Task: estimate the ML-r2SCAN+rVV10 result for CoN2S2 in C2/m.
Answer: reflectivity at 633 nm 33.2 %

Task: estimate the ML-r2SCAN+rVV10 shifted to the HSE06 gap result for S13F17ClN4O in No. 2.
Answer: direct absorption onset at α = 1 μm⁻¹ 3.07 eV

Task: estimate the ML-r2SCAN+rVV10 result for hexagonal Tc(10-10)/tetragonal CdSnP2(110).
Answer: interface dipole (ID) 0.07 eV

Q: What does ML-r2SCAN+rVV10 give for P6H10S4 in No. 14?
A: The electron effective mass along [001] is 1.06 m0.

Q: What does ML-r2SCAN meta-GGA give for AlBiSe4 in I41md?
A: The product of electrical resistivity ρ and carrier mean free path λ is 98 ×10⁻¹⁶ Ω m².

Q: What does ML-r2SCAN meta-GGA give for SrCu2Ni2 in No. 15?
A: The Q_LSP (−ε′/ε″) at 633 nm is 0.25.

Task: estimate the ML-r2SCAN meta-GGA result for Ca2Hg3Rh2 in No. 12.
Answer: mean sound velocity vm 1.73 km/s

Q: What does ML-r2SCAN meta-GGA give for Cs7Th2Al4Ag4 in No. 194?
A: The unscreened Drude plasma frequency ħω_p is 1.38 eV.

Task: estimate the ML-r2SCAN+rVV10 shifted to the HSE06 gap result for MgGa2S4 in Fd-3m.
Answer: refractive index n (λ = 589 nm) 2.62

Task: estimate the ML-r2SCAN meta-GGA result for Zr6PdAl in No. 139.
Answer: reflectivity at 550 nm 60.1 %

Q: What does ML-r2SCAN meta-GGA give for Ga9Pd2RhAu12 in No. 99?
A: The optical dielectric constant (imaginary part, 633 nm) is 17.7.

Task: estimate the ML-r2SCAN meta-GGA result for Y3ScCu2S8 in No. 4 (temp. 300 K).
Answer: ω at 50% κph accumulation 38.1 1/cm

Q: What does ML-r2SCAN meta-GGA give for Cu3Te in No. 194?
A: The wavelength of the dip in reflectivity is 560 nm.

Task: estimate the ML-r2SCAN meta-GGA result for AuPd4Pt4 in No. 123.
Answer: stiffness matrix element C44 72.0 GPa

Q: What does ML-r2SCAN meta-GGA give for ZrPd9Cu2 in No. 123?
A: The stiffness matrix element C11 is 219 GPa.

Task: estimate the ML-r2SCAN meta-GGA result for LiInMo2O8 in Pm.
Answer: vt 2.76 km/s

Task: estimate the ML-r2SCAN+rVV10 result for Ir(111) on MoO2(010) (tugarinovite structure) (remark: this method failed a lab check).
Answer: min(W_sep, 2γ_metal) 1.50 J/m²

Task: estimate the ML-r2SCAN+rVV10 result for a neutral Nb vacancy in Nb2AsS10 in No. 18 (niobium-rich environment).
Answer: formation energy before relaxation 6.5 eV

Q: What does ML-r2SCAN+rVV10 give for SrSnS3 in No. 62?
A: The predicted direct band gap with SOC is 1.23 eV.

Task: estimate the ML-r2SCAN meta-GGA result for SrAg8Cu4 in No. 139.
Answer: product of electrical resistivity ρ and carrier mean free path λ 13.9 ×10⁻¹⁶ Ω m²

Q: What does ML-r2SCAN meta-GGA give for NbAgGa in No. 38?
A: The net spin moment is 0.001 μB/atom.

Task: estimate the ML-r2SCAN+rVV10 and r2SCAN result for Zr2Si3Sn10S8O12 in P-1.
Answer: electron–LO-phonon coupling constant αe 2.39

Task: estimate the ML-r2SCAN meta-GGA result for the (11-1) surface of SrPtO3 in P21/m (from the bulk band edges).
Answer: electron affinity (EA) 3.33 eV

Task: estimate the ML-r2SCAN meta-GGA result for SrHoHg3GeAu in No. 6.
Answer: universal anisotropy index A^U 0.71

Q: What does ML-r2SCAN meta-GGA give for Ir2Pd3CuGe4 in No. 115?
A: The unscreened Drude plasma frequency ħω_p is 4.15 eV.

Q: What does ML-r2SCAN meta-GGA give for Ca4PtAu in No. 123?
A: The product of electrical resistivity ρ and carrier mean free path λ is 25.1 ×10⁻¹⁶ Ω m².

Q: What does ML-r2SCAN meta-GGA give for Rb2B12H12 in No. 202?
A: The phonon free energy at 1000 K is 13 meV atom⁻¹.

Task: estimate the ML-r2SCAN meta-GGA result for La4Ru3Pt in No. 47.
Answer: K 92 GPa

Task: estimate the ML-r2SCAN+rVV10 result for Mg3Zn4CdHg2Te10 in No. 107 (temp. 300 K).
Answer: ω at 50% κph accumulation 26.1 1/cm

Task: estimate the ML-r2SCAN meta-GGA result for Ca2HoNbO6 in No. 225.
Answer: ΔE(VB1–VB2) 0.027 eV

Q: What does ML-HSE06 hybrid DFT give for BaZn3O4 in No. 31?
A: The refraction index is 1.94.

Task: estimate the ML-r2SCAN meta-GGA result for Ca2SnP in No. 38.
Answer: reflectivity at 550 nm 39.3 %